Rough figures, taken from calculations and perturbed at random.

The entry for an InAlSb (In fraction 0.375)/InAs heterostructure, pseudomorphic on InAs(001) records the approximate HSE06+SOC valence band step from InAs to In0.375Al0.625Sb as about 0.3 eV.
Approximate HSE | interstitial C next to interstitial H in 4H-SiC (P63mc) | association energy (energy released on pairing) for neutral pair from neutral constituents | about 3.71 eV
For the aluminum dopant replacing silicon at site 2 of atomic plane 2 (coordinated by 4 Si) at the interface between silicon and amorphous Ti0.33Si0.67, sample 4, approximate r2SCAN (VASP, relaxed, k points: 4) gives the ΔE_seg (bulk reference) as about -0.62 eV.
The value we adopt for the approximate r2SCAN+rVV10 with HSE06 band edges Schottky barrier to the conduction band of the P6/mmm LaGa2 (10-12)/C2/m Ga2O3 (100) interface (remark: this method failed a lab check: a barrier's change between two metals on one substrate) is about 0.45 eV.
Result for a Fm-3m MnSe (100)/I-42d ZnSnP2 (110) heterostructure, approximate r2SCAN+rVV10 with HSE06 band edges level, valence band step from ZnSnP2 to MnSe: 0.06 eV.
With approximate r2SCAN+rVV10 with HSE06 band edges, the conduction band step from BaWO4 to CoAl2O4 for a Fd-3m CoAl2O4 (100)/I4_1/a BaWO4 (001) heterostructure is about 0.95 eV.
Using approximate r2SCAN+rVV10 with HSE06 band edges, we find that the valence band step from LaOBr to BiTeCl for LaOBr on BiTeCl (remark: this method failed a lab check: barrier for holes) is about 0.71 eV.
Method: approximate HSE; property: association energy (energy released on pairing) for neutral pair from neutral constituents; structure: the carbon-carbon pair (C_i–C_Si) in c-Si; value: about 1.34 eV.
With approximate r²SCAN, the 3D migration barrier for boron diffusing interstitially in Si (Fd-3m, no. 227, diamond-cubic, q = +1) is about 0.21 eV.
We consider the silicon-gallium pair (Si_In–Ga_In) in bixbyite In2O3 (Ia-3, no. 206), for which the approximate HSE association energy (energy released on pairing) for neutral pair from neutral constituents is about 0.69 eV.
Property: segregation energy per defect; system: a Σ3(111) grain boundary in Cu with its roomy atom taken out and S for its tight atom, in a 3-fold cell; approximate r2SCAN (Ansatz, on a learned potential's structure, mesh ang: 32) value: about -0.28 eV.
Approximate r²SCAN predicts the (6+/7+) charge transition level above the VBM for the vacancy-nitrogen pair (V_O–N_O) in o-HfO2 (Pca2_1, no. 29) (remark: the host may rearrange around N_O–v_O(+7); N_O–v_O(+7) may not be converged; N_O–v_O(+6) may not be converged; a level of N_O–v_O may be missing) to be -0.4 eV.
If approximate r²SCAN is used for Bi in place of N at the interface of Al0.25Ga0.75N on GaN(0001) (2.85×10¹⁴ per cm²), the resulting segregation energy from bulk GaN is about -0.06 eV.
Result for the hydrogen-vacancy pair (H_i–V_Y) in cubic Y2O3 (remark: the host may rearrange around v_Y–H_i(+2); the host may rearrange around v_Y–H_i(+1)), approximate r²SCAN level, (1+/2+) charge transition level above the VBM: -0.12 eV.
System: an Ibam Ba2ZnAs2 (110)/P4/nmm AgLaOS (102) heterostructure; functional: approximate r2SCAN+rVV10 with HSE06 band edges; valence band step from AgLaOS to Ba2ZnAs2: about 1.41 eV.
